Surrogate-model predictions for real and hypothetical materials (not first-principles results)

AcNd7Ta7NbO32 (space group P63), interstitial Ta, in the growth that favours it most by ML-r²SCAN with HSE06 band edges (remark: further charges may be stable) -> formation energy with Fermi level in mid gap -0.51 eV